Approximate values from a learned model for known or invented materials

VZn2 (Fddd), migration of the Zn interstitial, path: the easiest by ML-r2SCAN on a learned potential's paths => migration barrier 0.01 eV
CrSnAsO6 (P-31c), O migration by the vacancy mechanism, charge: -2, path: the easiest by ML-r2SCAN on a learned potential's paths => migration barrier 1.41 eV
GaSi3N5 (P6_3/m), Si diffusion via vacancies, ion charge: 2, path: the easiest by ML-r2SCAN on a learned potential's paths => migration barrier 2.49 eV
Ba6SnO8 (Fm-3m), O diffusion via vacancies, ion charge: -2, path: the easiest by ML-r2SCAN on a learned potential's paths => migration barrier 1.01 eV
SrNb2O4 (Pbcm), Sr diffusion via vacancies, ion charge: 2, path: the easiest by ML-HSE06 on a learned potential's paths => migration barrier 0.81 eV
CdZn7S8 (F-43m), S migration by the interstitial mechanism, path: the easiest by ML-r2SCAN on a learned potential's paths => migration barrier 0.46 eV
Rb3Cu5Se5 (Cmcm), Se diffusion via vacancies, path: the easiest by ML-r2SCAN+rVV10 on a learned potential's paths => migration barrier 0.89 eV
Zn2Ag2SbO7F (R-3m), F diffusion via vacancies, ion charge: 1, path: the easiest by ML-r2SCAN on a learned potential's paths => migration barrier 1.57 eV
LiZn3InS5 (I-4), migration of the S interstitial, path: the easiest by ML-HSE06 on a learned potential's paths => migration barrier 0.57 eV
Na4CaU3N8 (R-3m), U diffusion via vacancies, ion charge: 3, path: the easiest by ML-HSE06 on a learned potential's paths => migration barrier 2.72 eV
Al72O71N24S (Cm), O diffusion via vacancies, ion charge: -2, path: the easiest by ML-HSE06 on a learned potential's paths => migration barrier 1.99 eV
InSn3 (I-42d), In diffusion via vacancies, path: the easiest by ML-r2SCAN on a learned potential's paths => migration barrier 0.60 eV
AlW2 (I4_1/amd), W diffusion via vacancies, path: the easiest by ML-r2SCAN on a learned potential's paths => migration barrier 2.59 eV
C14H24Cu2O18 (P-1), H diffusion via vacancies, ion charge: 2, path: the easiest by ML-HSE06 on a learned potential's paths => migration barrier 0.70 eV
Sc2Ni3Mo4O18 (Pm), migration of the Mo interstitial, ion charge: 2, path: the easiest by ML-HSE06 on a learned potential's paths => migration barrier 1.56 eV
B6P (P-3m1), B migration by the interstitial mechanism, charge: 3, path: the easiest by ML-r2SCAN+rVV10 on a learned potential's paths => migration barrier 0.60 eV
Ba16GeO17 (P2_1/m), Ba diffusion via vacancies, ion charge: 2, path: the easiest by ML-HSE06 on a learned potential's paths => migration barrier 1.16 eV
Ca3SiTe (Pm-3m), Te diffusion via vacancies, ion charge: -2, path: the easiest by ML-r2SCAN on a learned potential's paths => migration barrier 2.29 eV
In3AlAs4 (P-43m), migration of the In interstitial, ion charge: 3, path: the easiest by ML-r2SCAN+rVV10 on a learned potential's paths => migration barrier 0.82 eV
CdPtRh2O6 (Cmmm), Cd migration by the vacancy mechanism, path: the easiest by ML-r2SCAN on a learned potential's paths => migration barrier 1.08 eV
Sr6Hf6Au2N7 (P-6m2), N diffusion via vacancies, path: the easiest by ML-r2SCAN on a learned potential's paths => migration barrier 2.46 eV
Ni3Zn (Pm-3m), Ni diffusion via vacancies, path: the easiest by ML-r2SCAN on a learned potential's paths => migration barrier 1.08 eV
Sr6YAl(BO3)6 (R-3), Sr migration by the vacancy mechanism, charge: 2, path: the easiest by ML-HSE06 on a learned potential's paths => migration barrier 1.69 eV
bixbyite Nd2O3, Nd diffusion via vacancies, ion charge: 2, path: the easiest by ML-HSE06 on a learned potential's paths => migration barrier 2.33 eV
Ti3VN4 (Pm-3m), N diffusion via vacancies, path: the easiest by ML-r2SCAN on a learned potential's paths => migration barrier 3.42 eV
KBaBP2O8 (Cc), B diffusion via vacancies, ion charge: 2, path: the easiest by ML-r2SCAN on a learned potential's paths => migration barrier 1.90 eV
fcc In, migration of the In interstitial, path: the easiest by ML-r2SCAN on a learned potential's paths => migration barrier 0.01 eV
Ba3Hf2O7 (Cmcm), migration of the Ba interstitial, ion charge: 2, path: the easiest by ML-r2SCAN on a learned potential's paths => migration barrier 1.11 eV
Ti (P6/mmm), Ti diffusion via vacancies, path: the easiest by ML-r2SCAN on a learned potential's paths => migration barrier 0.51 eV
Ba2Sb2TeO10 (Pbca), Ba diffusion via vacancies, ion charge: 2, path: the easiest by ML-r2SCAN on a learned potential's paths => migration barrier 1.57 eV
Mn4FeS5 (C222), S diffusion via vacancies, path: the easiest by ML-r2SCAN on a learned potential's paths => migration barrier 1.18 eV
Ta33Zn7 (P2_1/m), migration of the Zn interstitial, path: the easiest by ML-r2SCAN on a learned potential's paths => migration barrier 0.33 eV